Estimates from a network trained on simulations for known or invented materials (not calculations):

an ML model of a learned potential run on glassy Al₂O₃–Y₂O₃–SiO₂ (66.7 mol% Al₂O₃, 18.5 mol% Y₂O₃, 14.8 mol% SiO₂) finished: density = 3.4 g/cc
an ML model of a dielectric-dependent hybrid + spin-orbit coupling run on KTaO3/Ba0.5Pb0.5HfO3 on K0.5Ag0.5NbO3(001) (remark: this method failed a lab check) finished: ΔEc (Ba₀.₅Pb₀.₅HfO₃ relative to KTaO₃) = 0.9 eV
an ML model of a learned potential run on glassy Ga₁₅As₂₁Se₆₄ (at.%) finished: density = 4.4 g/cc
ML-r²SCAN run on Ni₃Mo₂S₉ (#2), (010) facet, from the bulk band edges finished: VBM depth below vacuum = 5.7 eV